Estimated by a model fitted to DFT

| compound | space group | case | functional | remark | result |
|---|---|---|---|---|---|
| BeO | - | F_O + V_O complex [+1], wurtzite | ML-predicted r2SCAN | - | migration enthalpy 5.37 eV |
| zinc-blende ZnSe | - | Nb substituting for Zn paired with a N atom at an interstitial site | estimated HSE06 | - | fixed-charge binding energy (q = 0) 1.02 eV |
| diamond (C) | - | carbon vacancy next to interstitial copper | ML-predicted HSE06 | - | binding energy for all-neutral constituents 7.04 eV |
| zinc-blende InP | - | Si substituting for P and the Li_In substitutional defect side by side | estimated HSE06 | - | binding energy with the Fermi level at the conduction band's bottom -0.82 eV |
| zinc-blende AlAs | F-43m | interstitial Be next to interstitial Co | surrogate HSE06 | - | binding energy of the neutral pair 0.44 eV |
| 2H-WS2 | P63/mmc | Nb on the W sublattice as a nearest neighbour of the Mg-on-W substitution | ML-predicted HSE06 | shallow levels aren't counted | (-3/-4) level measured from the valence band maximum 1.4 eV |
| monoclinic hafnium oxide | #14 | complex formed by an oxygen-site vacancy and a vanadium interstitial defect | ML-predicted HSE06 | - | binding energy E_b (positive means attraction) for V_{O}[+] + vanadium_{i}[0] ⇌ (V_{O}–vanadium_{i})[+] 1.4 eV |
| alpha-quartz SiO2 | P3221 | first-neighbour pair formed by an extra Fe atom between lattice sites and one C atom in place of a host Si atom | estimated HSE06 | shallow levels aren't counted | transition level above valence band (+1/0) 4.32 eV |
| HfZrO4 | Pc | Ge_Zr substitutional defect and substitutional Be on the Zr site on neighbouring sites, an ordered alloy | estimated HSE06 | shallow levels aren't counted | (-2/-4) level measured from the valence band maximum 4.4 eV |
| rock-salt MgO | - | extra Ni atom between lattice sites paired with Ni at an interstitial site at nearest-neighbour distance | ML-estimated HSE06 | shallow levels aren't counted | thermodynamic charge transition level (+1/0) from the valence band 4.12 eV |
| fluorite CaF2 | - | Si_Ca-Ta_Ca complex | estimated HSE06 | shallow levels aren't counted | -1/-2 thermodynamic level (from VBM) 8.6 eV |
| α-Al2O3 | - | extra K atom between lattice sites adjacent to C occupying one O site | ML-HSE06 | shallow levels aren't counted | +4/+3 charge-state transition energy above the VBM 1.79 eV |